Machine-learning estimates for possibly hypothetical materials:

crystal; functional; remark; work of separation [J/m²]
TiO2(112) (I41/amd) deposited on InVO4(001) (Cmcm); ML-r2SCAN+rVV10; this method failed a lab check; 1.24